Estimates for ideal, clean interfaces

| Formula | Method | Remark | Work of separation [J/m²] |
|---|---|---|---|
| Fm-3m CrN(100) on F-43m CdTe(100) | ML-predicted r²SCAN+rVV10 | - | 0.7 |
| Chevrel-phase Mo3Te4 (01-12) grown on B2 VTc (110) | ML-predicted r²SCAN+rVV10 | - | 1.7 |
| I4/m Nb5Se4(110) on Pm-3m LiTl(100) | ML-predicted r²SCAN+rVV10 | - | 1.1 |
| hexagonal MoN (10-10) grown on cubic CsPbCl3 (100) | ML-predicted r²SCAN+rVV10 | this method failed a lab check: work of separation | 1.1 |
| Ag(001) on WO3(010) (monoclinic tungsten trioxide structure) | ML-predicted r²SCAN+rVV10 | this method failed a lab check: a work of adhesion's change between two substrates | 0.7 |
| C2/m Ni3Sn4(20-1) on P-3m1 HfS2(0001) | ML-predicted r²SCAN+rVV10 | this method failed a lab check: work of separation | 0.5 |
| Fm-3m Cu(100) on P42/n Zr3Ge(100) | ML-predicted r²SCAN+rVV10 | - | 3.4 |
| tetragonal SrHCl (001) grown on cubic GaAs (110) | ML-predicted r²SCAN+rVV10 | - | 0.2 |
| tetragonal Sn (101) grown on CsCl-type HoHg (111) | ML-predicted r²SCAN+rVV10 | - | 2.1 |
| monoclinic MgV2O6 (001) grown on hexagonal GaS (0001) | ML-predicted r²SCAN+rVV10 | - | 0.2 |
| Fm-3m Co(111) on Pnma ZrPtGe(001) | ML-predicted r²SCAN+rVV10 | - | 3.7 |
| Ti (0001) on HfC (110) (rock salt type) | ML-predicted r²SCAN+rVV10 | this method has passed no lab check, and failed one on pairs that react | 5.2 |
| P42/mnm IrO2(101) on Pnma SrNbO3(010) | ML-predicted r²SCAN+rVV10 | - | 3.1 |
| hexagonal K3Bi (0001) grown on hexagonal NaO (0001) | ML-predicted r²SCAN+rVV10 | - | 0.6 |
| paraelectric BaAl2O4 (0001) grown on monoclinic ZnSiO3 (100) | ML-predicted r²SCAN+rVV10 | - | 2 |
| orthorhombic Mo2C (010) grown on hexagonal Ti3Se4 (10-10) | ML-predicted r²SCAN+rVV10 | - | 2.2 |
| Ce (001) on NiSi (210) (MnP type) | ML-predicted r²SCAN+rVV10 | this method has passed no lab check, and failed one on pairs that react | 3.4 |
| Fm-3m Al(111) on R-3 SbI3(10-11) | ML-predicted r²SCAN+rVV10 | this method failed a lab check: work of separation | 0.7 |
| Fm-3m Ag(110) on Cc Cu2SiS3(010) | ML-predicted r²SCAN+rVV10 | this method failed a lab check: work of separation | 1 |
| hexagonal SrPd5 (0001) grown on trigonal Ta2C (0001) | ML-predicted r²SCAN+rVV10 | - | 5.5 |
| hexagonal AuSn (10-10) grown on hexagonal C (0001) | ML-predicted r²SCAN+rVV10 | - | 0.3 |
| I4/mmm Mn2Au(001) on Immm Ti3B4(001) | ML-predicted r²SCAN+rVV10 | - | 3.4 |
| tetragonal Y2BiO2 (001) grown on tetragonal Cu2CdSnS4 (001) | ML-predicted r²SCAN+rVV10 | this method failed a lab check: work of separation | 2.5 |
| bcc Nb (110) grown on tetragonal Mo2B (101) | ML-predicted r²SCAN+rVV10 | - | 5.1 |